Properties predicted by machine learning for materials that may not exist.

ML-r2SCAN predicts that rhombohedral Sc$_8$CoSiTe$_3$S$_5$ (space group #166) has a square root of the mean-square Fermi velocity of 3.17 ×10⁵ m/s.

ML-r2SCAN predicts that tetragonal V$_2$MnCoIr$_2$In$_2$ (space group #115) has a square root of the mean-square Fermi velocity of 3.00 ×10⁵ m/s.

ML-r2SCAN gives tetragonal CaScCuPt$_2$ (space group #119) a square root of the mean-square Fermi velocity of 5.23 ×10⁵ m/s.

ML-r2SCAN+rVV10 gives rhombohedral Bi$_3$Sb$_3$As$_{16}$Rh$_{16}$ (space group #166) a square root of the mean-square Fermi velocity of 3.84 ×10⁵ m/s.

ML-r2SCAN gives tetragonal CaPrCo$_2$B$_3$C (space group #139) a square root of the mean-square Fermi velocity of 3.14 ×10⁵ m/s.

ML-r2SCAN predicts that tetragonal Zr$_2$Ru$_5$ZnSi$_2$ (space group #127) has a square root of the mean-square Fermi velocity of 3.14 ×10⁵ m/s.

ML-r2SCAN+rVV10 predicts that orthorhombic NbLaPd (space group #63) has a square root of the mean-square Fermi velocity of 4.16 ×10⁵ m/s.

ML-r2SCAN+U gives Fe2CrRuO7 (space group Imma) a square root of the mean-square Fermi velocity of 1.42 ×10⁵ m/s.

ML-r2SCAN gives monoclinic Al$_2$PtGe (space group #11) a square root of the mean-square Fermi velocity of 8.7 ×10⁵ m/s.

ML-r2SCAN predicts that In6Ga2B (space group Fm-3m) has a square root of the mean-square Fermi velocity of 10.6 ×10⁵ m/s.

ML-r2SCAN gives rhombohedral Zr$_4$InC$_2$ (space group #166) a square root of the mean-square Fermi velocity of 4.66 ×10⁵ m/s.

ML-r2SCAN gives rhombohedral CaAgAu$_4$Ga$_2$ (space group #166) a square root of the mean-square Fermi velocity of 9.8 ×10⁵ m/s.

ML-r2SCAN+rVV10 predicts that rhombohedral CaSn$_2$Al$_2$ (space group #166) has a square root of the mean-square Fermi velocity of 6.09 ×10⁵ m/s.

ML-r2SCAN predicts that Sc8Ag4Ga3Sn (space group P4/mmm) has a square root of the mean-square Fermi velocity of 3.12 ×10⁵ m/s.

ML-r2SCAN predicts that orthorhombic Au$_6$ZnSi (space group #25) has a square root of the mean-square Fermi velocity of 9.6 ×10⁵ m/s.

ML-r2SCAN predicts that hexagonal Al$_5$RhSn$_3$ (space group #193) has a square root of the mean-square Fermi velocity of 7.06 ×10⁵ m/s.